Machine-learned estimates follow: all values approximate what the named method would give, and none is a calculation or measurement. Some random noise has been added.

For a system consisting of diamond cubic Si containing one chlorine atom in an interstitial position attached to a dopant-vacancy complex of composition Be2V, the ML-estimated HSE06 interstitial trapping energy (energy before capture minus energy after, neutral charge states throughout) is 4.59 eV.
According to ML-estimated HSE06, the sequential binding energy (energy with which the preformed neutral cluster holds one further neutral interstitial) for the complex formed when molybdenum at an interstitial site joins the vacancy-dopant cluster SV in α-Ge equals 3.01 eV.
Within the ML-estimated HSE06 approximation, the binding energy (positive if they attract) (between neutral defects) for Li on Ge's site next to Y on Ge's site in diamond-cubic Ge (Fd-3m) takes the value 2.8 eV.
In ML-estimated HSE06, the E$_b$ for neutral pair from neutral constituents (> 0 is attractive) associated with a vacancy of Si next to interstitial Mn in diamond cubic Si (Fd-3m) is about 3.22 eV.
With ML-estimated HSE06, the binding energy (positive if they attract) (between neutral defects) for a pair made of a substitutional Pt impurity and Mn in an interstitial position in Ge is about 1.6 eV.
The ML-estimated HSE06 number for the binding energy (positive if they attract) (between neutral defects) of Ti on Si's site next to interstitial Li in diamond cubic Si (Fd-3m) is about 0.8 eV.
When the complex formed by a S interstitial and a substitutional Mg impurity at the Si site in zinc-blende SiGe (alloy in an ordered configuration) is treated with ML-estimated HSE06, the E_bind for neutral defects (> 0 is attractive) is about 1.3 eV.
According to ML-estimated HSE06, the sequential binding energy (energy with which the preformed neutral cluster holds one further neutral interstitial) for an extra gold atom between lattice sites trapped by the InV complex in Si equals about 4.7 eV.
As for copper at an interstitial site attached to a cluster of one Sb substituted next to a vacancy in Ge, the interstitial trapping energy (energy before capture minus energy after, neutral charge states throughout) with ML-estimated HSE06 comes out at 3.45 eV.
Our ML-estimated HSE06 estimate of the stepwise interstitial binding energy for the complex formed when an interstitial chromium atom joins a complex of one vacancy and three C on adjoining lattice sites in diamond-cubic Ge (Fd-3m) (remark: all defects neutral) is about 4.3 eV.
